Estimates for ideal, clean interfaces

At the ML-estimated r2SCAN+rVV10 level, Pt(110) grown on AgGaS$_{2}$(101) (remark: this method failed a lab check: work of separation) shows a separation work of 2.21 J/m².
According to ML-estimated r2SCAN+rVV10, AlB$_{2}$(0001) grown on Bi$_{2}$Te$_{3}$(0001) (remark: this method failed a lab check: work of separation) has a separation work of 0.39 J/m².
At the ML-estimated r2SCAN+rVV10 level, AuSn(10$\bar{1}$1) grown on NbAs$_{2}$(20$\bar{1}$) shows a separation work of 1.62 J/m².
According to ML-estimated r2SCAN+rVV10, AlTi$_{4}$N$_{3}$(0001) grown on Pt$_{2}$B(0001) has a separation work of 6.07 J/m².
According to ML-estimated r2SCAN+rVV10, TaTe$_{2}$(20$\bar{1}$) grown on TiAl(001) has a separation work of 2.12 J/m².
At the ML-estimated r2SCAN+rVV10 level, Cr$_{5}$B$_{3}$(101) grown on CrB$_{4}$(101) shows a separation work of 4.74 J/m².
According to ML-estimated r2SCAN+rVV10, GaSb(111)A grown on InAs(111)A has a separation work of 1.54 J/m².
At the ML-estimated r2SCAN+rVV10 level, P-3m1 SiTe2(0001) on P42/mnm MoO2(100) shows a separation work of 0.45 J/m².
At the ML-estimated r2SCAN+rVV10 level, CuBSe$_{2}$(101) grown on MgTiO$_{3}$(01$\bar{1}$2) shows a separation work of 0.71 J/m².
At the ML-estimated r2SCAN+rVV10 level, Rh(001) on Ta2B(101) (CuAl2 structure) (remark: this method has passed no lab check, and failed one on pairs that react) shows an ideal work of separation (W$_{sep}$) of 5.7 J/m².
At the ML-estimated r2SCAN+rVV10 level, I4/mmm In(101) on Pnma ThS2(100) (remark: this method failed a lab check: work of separation) shows a separation work of 0.48 J/m².
According to ML-estimated r2SCAN+rVV10, Ta$_{2}$Te$_{3}$(20$\bar{1}$) grown on Pt$_{2}$Si(101) has a separation work of 0.88 J/m².
According to ML-estimated r2SCAN+rVV10, Al(110) grown on SrTl(111) has a separation work of 1.37 J/m².
According to ML-estimated r2SCAN+rVV10, Cu$_{6}$Sn$_{5}$(001) grown on Rh(110) has a separation work of 3.83 J/m².
According to ML-estimated r2SCAN+rVV10, MgSiAs$_{2}$(100) grown on InGa$_{3}$N$_{4}$(010) [wurtzite (11-20)] has a separation work of 1.89 J/m².
According to ML-estimated r2SCAN+rVV10, TaP(103) grown on Ga(001) has a separation work of 1.52 J/m².
According to ML-estimated r2SCAN+rVV10, Hf$_{2}$Ge(211) grown on Zr$_{3}$Te(110) has a separation work of 3.65 J/m².
According to ML-estimated r2SCAN+rVV10, Pt$_{3}$Si(10$\bar{1}$) grown on NbAu$_{2}$(10$\bar{1}$1) has a separation work of 3.07 J/m².
According to ML-estimated r2SCAN+rVV10, Ta$_{2}$C(0001) grown on PtCoO$_{2}$(01$\bar{1}$2) has a separation work of 4.39 J/m².
According to ML-estimated r2SCAN+rVV10, La$_{3}$TaO$_{7}$(100) grown on CaMoO$_{4}$(001) has a separation work of 0.68 J/m².
At the ML-estimated r2SCAN+rVV10 level, MgF$_{2}$(101) grown on HfSe$_{3}$(001) shows a separation work of 0.26 J/m².
At the ML-estimated r2SCAN+rVV10 level, Cu(001) on K-ended KMgF3(001) (cubic perovskite structure) (remark: this method failed a lab check: a work of adhesion's change between two substrates) shows an ideal work of separation (W$_{sep}$) of 0.3 J/m².
According to ML-estimated r2SCAN+rVV10, MoSi$_{2}$(001) grown on Hf(10$\bar{1}$1) has a separation work of 4.19 J/m².
At the ML-estimated r2SCAN+rVV10 level, Pnma NiGe(001) on C2/m Nb2Se(001) shows a separation work of 1.37 J/m².